# Machine-learning estimates for known or invented materials (not simulated directly)

ML-DFT-r2SCAN predicts that PdPt<sub>4</sub>Te<sub>8</sub> [R-3m, no. 166] has a plasma frequency of 3.31 eV.